Estimated by a model fitted to DFT

We ran ML-predicted r2SCAN+rVV10 on CoGe(001) (C2/m) with an YIr2(100) (Fd-3m) overlayer and found that its work of separation is 3.58 J/m².